Output of a DFT surrogate:

the N₂NaSb (110) surface (space group No. 122) was studied in ML-r2SCAN, where its VBM depth below vacuum equals 5.0 eV. AuCsPb₃Rb₂Sn (space group No. 31) was studied in ML-r2SCAN+rVV10, where its me* equals 0.5 mₑ. amorphous Si₀.₇₁₈N₀.₂₈₂:H (15 at.% H, ρ = 2.403 g/cm³) was studied in ML-r2SCAN+rVV10 (remark: a learned potential made the glass), where its energy of formation from the elements equals -0.3 eV atom⁻¹. BF₆InSr (space group No. 1) was studied in ML-HSE06, where its estimated energy gap equals 4.4 eV. Within ML-r2SCAN+U, Bi₂MgO₄ (space group No. 74) is found to have an estimated energy gap of 1.9 eV. Within ML-r2SCAN, the dilute limit of Au doping in titanium (Ti) (space group No. 194) is found to have an impurity solution energy relative to its pure element of -0.9 eV. Bi₂MgPd (space group No. 166) was studied in ML-HSE06, where its estimated energy gap equals 0.0 eV. H₆IrLaSrTe (space group No. 10) (temperature: 300) was studied in ML-r2SCAN, where its lattice contribution to the thermal conductivity at 300 K (directional average, single isotope per element, r2SCAN + BTE) equals 4 W/m·K. Er2Lu2Be3GeO11 (space group P-421m) was studied in ML-r2SCAN, where its average linear thermal expansion coefficient at 300 K equals 7 ×10⁻⁶ K⁻¹. Within ML-r2SCAN, CaNi₄Sb₂ (space group No. 140) is found to have an estimated energy gap of 0.0 eV. GeSb₂Te₄(0001) on SrMg₂Bi₂(101̄1) was studied in ML-r2SCAN+rVV10 with HSE06 band edges, where its valence band offset of GeSb₂Te₄ with respect to SrMg₂Bi₂ equals -0.8 eV. Within ML-r2SCAN, a-ZrO₂ with a largely disordered RuSr metal gate (remark: a learned potential made the glass) is found to have a work of separation W_sep without relaxation of 3.7 J/m^2. the Ga₃Ta₅Ti₄W₄ (331) surface (space group No. 225) was studied in ML-PBEsol, where its γ_surf equals 2.6 J/m^2. the Ca₃Ir₄LaSi₂ (210) surface (space group No. 7) was studied in ML-LDA, where its WF equals 3.5 eV. Within ML-r2SCAN+rVV10 with HSE06 band edges, P4/mmm CoPt(100) on Ibam Ba2ZnAs2(010) (remark: this method failed a lab check) is found to have a barrier height ΦBn of 0.3 eV. the Na₂PaS₆Y₂ (311̄) surface (space group No. 12) was studied in ML-r2SCAN, where its VBM depth below vacuum equals 3.4 eV. Within ML-r2SCAN, SrLaIr2 (space group Fm-3m) is found to have an electron-phonon resistivity at 300 K of 12 uOhm cm. the Cu₅SbZn (112) surface (space group No. 123) was studied in an ML model of the study of adsorption in HSE06 (starting from r2SCAN's structures), where its HSE06 ΔE_ads(H) equals -0.3 eV. the Zn₀.₇₅Mg₀.₂₅S₀.₄₃₇₅Te₀.₅₆₂₅/InₓGa₁₋ₓAs (x = 0.875) heterojunction, (001) orientation, at the in-plane lattice constant of InAs₀.₆₂₅Sb₀.₃₇₅ was studied in ML-HSE06 + SOC (remark: this method failed a lab check), where its conduction band offset of In₀.₈₇₅Ga₀.₁₂₅As with respect to Zn₀.₇₅Mg₀.₂₅S₀.₄₃₇₅Te₀.₅₆₂₅ equals -1.1 eV. Eu4Sn4PBr3O24 (space group Cc) was studied in ML-r2SCAN, where its mh* equals 15 mₑ. Within ML-r2SCAN, Y2Re8Si5Ru (space group Cmc21) is found to have an electron-phonon resistivity at 300 K of 141 uOhm cm. Within ML-HSE06 + SOC, the AlₓGa₁₋ₓP (x = 0.3125)/In₀.₁₈₇₅Al₀.₇₅Ga₀.₀₆₂₅As heterojunction, (001) orientation, at the in-plane lattice constant of AlP (remark: this method failed a lab check) is found to have a valence band offset of Al₀.₃₁₂₅Ga₀.₆₈₇₅P with respect to In₀.₁₈₇₅Al₀.₇₅Ga₀.₀₆₂₅As of -0.5 eV. Within ML-r2SCAN+rVV10 with HSE06 band edges, monolayer MoSSe (Se side down) on Mg(0001) (remark: this method failed a lab check) is found to have a barrier height ΦBn of 0.6 eV. Within ML-HSE06 + SOC, the Ge₁₋ₓSnₓ (x = 0.03125)/Si₁₋ₓGeₓ (x = 0.65625) heterojunction, (001) orientation, at the in-plane lattice constant of Si₀.₇₅Ge₀.₂₅ (remark: this method failed a lab check) is found to have a valence band offset of Ge₀.₉₆₈₇₅Sn₀.₀₃₁₂₅ with respect to Si₀.₃₄₃₇₅Ge₀.₆₅₆₂₅ of 0.4 eV.